At the ML-r²SCAN level, tetragonal LaNiAgGa2 [P4/nmm, no. 129] shows a Poisson's ratio ν of 0.350.

According to ML-r²SCAN+rVV10, Y4SnSeS2 [P2/m] has a Poisson's ratio ν of 0.249.

According to ML-r²SCAN, trigonal LaYZn2Ga2 [P-3m1, no. 164] has a Poisson's ratio ν of 0.200.

At the ML-r²SCAN level, Hf5TiMo6 [P42/mcm] shows a Poisson's ratio ν of 0.407.

At the ML-r²SCAN level, tetragonal Y2Ni4CuGe3 [P-4m2, no. 115] shows a Poisson's ratio ν of 0.362.

According to ML-r²SCAN, tetragonal IrPtGe4 [I41/amd, no. 141] has a Poisson's ratio ν of 0.407.

According to ML-r²SCAN, rhombohedral Y9Al2Zn6B [R-3m, no. 166] has a Poisson's ratio ν of 0.240.

According to ML-r²SCAN, Rh4AgPt2 [R-3m] has a Poisson's ratio ν of 0.317.